# ML estimates for real and hypothetical materials (not first-principles results)

Task: estimate the ML-r²SCAN+U result for BaMn2O7Si2 in C2/c, monoclinic (remark: without LO-TO splitting).
Answer: ω_max(Γ) 1015 cm-1

Q: What does ML-DFT (r2SCAN) give for O3PaRbSe2Si in R3m, rhombohedral?
A: The hole eff. mass is 1.58 m_e.

Task: estimate the ML-DFT (r2SCAN) result for a (010) slab of K3O4Sb in P2/c, monoclinic.
Answer: surface energy per unit area 0.38 J m⁻²

Task: estimate the ML-DFT (r2SCAN) result for Si2Ta7 in Pmmn, orthorhombic.
Answer: predicted bandgap energy 0.00 eV

Task: estimate the ML-r²SCAN+rVV10 with HSE06 band edges result for the Sn(100)/TiS3 monolayer junction (remark: this method failed a lab check).
Answer: φBn 0.23 eV

Task: estimate the ML-DFT (r2SCAN) result for the a-SiO2/a-HfO2 interface with Ta–Sm oxide interlayer (cation ratio 50:50, total cation dose 10.9×10¹⁴ cm⁻²) (remark: a learned potential made the glass; this method failed a lab check; the HfO2 is largely crystalline).
Answer: threshold voltage shift ΔVth -0.245 V

Task: estimate the ML-r²SCAN+rVV10 result for non-crystalline Ti0.47Sc0.28Zr0.25O1.86 (remark: a learned potential made the glass).
Answer: energy of formation -3.54 eV atom⁻¹

Task: estimate the ML-DFT (r2SCAN) result for the HfSiO4/HfNb interface (remark: a learned potential made the glass; this method failed a lab check).
Answer: effective metal work function 3.97 eV